About these data: all values are estimated by a machine-learned model of the named method and are neither calculated nor measured. Some random noise has been added.

With exchange and correlation described by ML-DFT-r2SCAN, the segregation energy per atom (most stable interface position minus a position inside the semiconductor) for substitutional In on the Ge site at the interface of Ge(110) with an overlayer of IrSn₂ (relaxed from COD 9009019) (remark: an idealized interface) is about -0.90 eV.
The ML-DFT-r2SCAN result for the best-site segregation energy of the Zr_i defect at an interface site in the LaGe/Ge(001) stack (remark: an idealized interface) is -2.30 eV.
Using ML-DFT-HSE06, we find that the E_bind (energy released on pairing) for neutral defects for a Ni atom occupying an In lattice site adjacent to a Si atom occupying an O lattice site (NiIn–SiO) in bixbyite In2O3 (Ia-3, #206) is 2.4 eV.
For a Sb_Hf-Pd_Si pair in hafnium silicate (HfSiO4) (#141), ML-DFT-HSE06 gives the binding energy (positive if they attract) (between neutral defects) as 5.4 eV.
The ML-DFT-HSE06 binding energy (> 0 is attractive) for neutral pair from neutral constituents for substitutional In on the Si site neighboring an O-site vacancy in zircon-type HfSiO4 is 5.6 eV.
ML-DFT-HSE06 predicts the binding energy E_b (neutral defects, energy released on pairing) for a pair made of platinum replacing silicon and a zinc interstitial in quartz (silicon(IV) oxide) (P3221, trigonal) to be about 6.7 eV.
The ML-DFT-r2SCAN prediction for the interface segregation energy (referenced to the dopant inside the semiconductor, negative if the best interface site attracts it) of substitutional Zn on the Si site sitting between the amorphous Al₀.₆Ti₀.₄O₁.₇ film and the Si(001) surface (remark: an idealized interface; a learned potential made the glass) is about 0.06 eV.
Within ML-DFT-r2SCAN, the relaxed work of separation (cost per unit area of detaching the film, with the impurity on the more favourable face) for Pd(111) bonded to TiO₂(101) (rutile type) with Mg at 0.40 monolayer coverage in between (remark: not checked against measurements) comes to 1.8 J/m².
Note that the ML-DFT-r2SCAN relaxed separation work (lower of the values for leaving the impurity on the film or on the substrate) for an overlayer of Nb(110) on zircon-type HfSiO₄(101) with 3/4 ML of Cl at the buried interface (remark: not checked against measurements) is about 0.2 J/m².
Note on the vacancy-centred As3V cluster in diamond-cubic Ge (Fd-3m, #227) with a single Hf interstitial attached (remark: all defects neutral): incremental interstitial binding energy with ML-DFT-HSE06 is about 2.6 eV.
Result for the Sr-As pair (Sr_Si–As_Si) in zinc-blende SiGe (F-43m, compositionally ordered alloy), ML-DFT-HSE06 level, Eb (> 0 is attractive) for neutral defects: about 1.06 eV.
The ML-DFT-HSE06 binding energy (positive if they attract) (between neutral defects) for cadmium on a lattice site paired with interstitial tantalum (Cd_Ge–Ta_i) in Ge (germanium) is 1.9 eV.
According to ML-DFT-HSE06, the pair binding energy (energy released on pairing) for neutral defects for a complex of Ni at a substitutional site and an Au interstitial in diamond-cubic germanium (Fd-3m) equals 1.2 eV.
The association energy for neutral defects (positive = bound) for the complex formed by an interstitial Pd atom and a W dopant on a Si site (Pd_i–W_Si) in zinc-blende SiGe (No. 216, ordered alloy), according to ML-DFT-HSE06, is 2.27 eV.
